Estimated by a model fitted to DFT

We ran ML-predicted HSE06 on a complex of a Ca_Sn substitution and a tantalum atom occupying a tin site in rutile SnO2 and found that its binding energy for Ca_Sn(-1) + Ta_Sn(+1) → Ca_Sn–Ta_Sn(0) is 0.99 eV. When interstitially diffusing Ge with charge +2 in cuprite Cu2O is calculated with estimated r2SCAN, the activation energy for migration is 0.51 eV. We ran ML-predicted DFT-r2SCAN on vanadium migration by the interstitial mechanism in Si2N2O (Cmc21) (orthorhombic, charge +1) and found that its migration barrier is 0.54 eV. When Al on Zn's site next to interstitial Be in zinc-blende ZnSe is calculated with estimated HSE06, the binding energy, neutral complex from neutral partners is 0.23 eV. When the nearest-neighbour pair of P at an interstitial site and the O_P substitutional defect in zinc-blende GaP is calculated with estimated HSE06 (remark: shallow levels aren't counted), the ε(-1/-2) − E_V is 1.95 eV. We ran surrogate HSE06 on a nearest-neighbor pair of iodine replacing an arsenic atom and carbon replacing an arsenic atom in cubic GaAs and found that its E_B (neutral) is 1.81 eV. When F_S–V_S pair [+3] in ZnS (zinc-blende) is calculated with estimated r2SCAN, the migration barrier is 1.68 eV. When the nearest-neighbour configuration of S occupying one O site and one F atom in place of a host O atom in antiferrodistortive SrTiO3 is calculated with ML-predicted HSE06, the energy lowering upon pairing, F_O(+1) + S_O(+6) → F_O–S_O(+7) is -0.11 eV. When the Mg_Ga-Si_Sb complex in zinc-blende GaSb (F-43m) is calculated with surrogate HSE06, the binding energy (positive if they attract) (Fermi level at the valence band's top) is -0.04 eV. We ran ML-predicted r2SCAN on interstitial As atoms [0] in Al2O3 (C2/m) (θ-phase) and found that its rate-limiting migration barrier is 0.21 eV. When Se at a Si site beside Ag in place of one Si atom in Si-I is calculated with estimated HSE06 (remark: shallow levels aren't counted), the location of ε(+2/+1) above the valence band edge is 0.02 eV. We ran surrogate HSE06 on a complex of B at a Si site and substitutional Pd on the C sublattice in 4H-SiC (remark: shallow levels aren't counted) and found that its E_C − ε(0/-1) is 1.22 eV. When F at a Se site paired with an O atom occupying a Se site in 2H-WSe2 is calculated with ML-predicted HSE06, the complex binding energy for total charge +1 is 0.36 eV. We ran ML-r2SCAN on As in interstitial configuration with charge -1 in rhombohedral YOF and found that its migration barrier is 1.16 eV. We ran ML-HSE06 on a vacancy of Si next to a vacancy of Zr in zircon (ZrSiO4) and found that its binding energy for all-neutral constituents is 1.8 eV. When Ba on Ti's site next to Y on Ti's site in anatase TiO2 is calculated with ML-predicted HSE06, the pair binding energy for a Fermi level at the host's own trapped hole's level is -0.28 eV.